Estimates for ideal, clean interfaces

{"compound": "cubic PdCu₃(110) deposited on hexagonal dysprosium(0001)", "method": "ML-predicted r²SCAN+rVV10", "work of separation [J/m²]": 3.65}
{"compound": "P6/mmm BaAg5(10-10) on Fm-3m CdO(100)", "method": "ML-predicted r²SCAN+rVV10", "remark": "this method failed a lab check: work of separation", "work of separation [J/m²]": 1.26}
{"compound": "tetragonal HfSiS(001) deposited on orthorhombic Ir₂Si(100)", "method": "ML-predicted r²SCAN+rVV10", "work of separation [J/m²]": 1.85}
{"compound": "I4/mmm Pt2Si(101) on P43212 ZnP2(001)", "method": "ML-predicted r²SCAN+rVV10", "remark": "this method failed a lab check: work of separation", "work of separation [J/m²]": 1.53}
{"compound": "Cmcm VB(010) on P-3m1 SrZn2As2(10-11)", "method": "ML-predicted r²SCAN+rVV10", "remark": "this method failed a lab check: work of separation", "work of separation [J/m²]": 2.15}
{"compound": "3C-Ag(110) deposited on tetragonal cadmium tin phosphide (110)", "method": "ML-predicted r²SCAN+rVV10", "remark": "this method failed a lab check: work of separation", "work of separation [J/m²]": 1.41}
{"compound": "cubic iridium(111) deposited on monoclinic scandium disilicate (110)", "method": "ML-predicted r²SCAN+rVV10", "remark": "this method failed a lab check: work of separation", "work of separation [J/m²]": 1.09}
{"compound": "hexagonal Ta₃AlC₂(0001) deposited on cubic TiRu(100)", "method": "ML-predicted r²SCAN+rVV10", "work of separation [J/m²]": 5.47}
{"compound": "Fddd TiGe2(001) on Fm-3m Cu(100)", "method": "ML-predicted r²SCAN+rVV10", "work of separation [J/m²]": 2.86}
{"compound": "cubic Co₂MnGa(100) deposited on cubic germanium(100)", "method": "ML-predicted r²SCAN+rVV10", "remark": "this method failed a lab check: work of separation", "work of separation [J/m²]": 3.63}
{"compound": "hexagonal titanium monoselenide (101̄0) deposited on tetragonal platinum(II) sulfide (001)", "method": "ML-predicted r²SCAN+rVV10", "remark": "this method failed a lab check: work of separation", "work of separation [J/m²]": 1.87}
{"compound": "body-centered cubic niobium(111) deposited on rhombohedral bismuth(011̄5)", "method": "ML-predicted r²SCAN+rVV10", "work of separation [J/m²]": 2.65}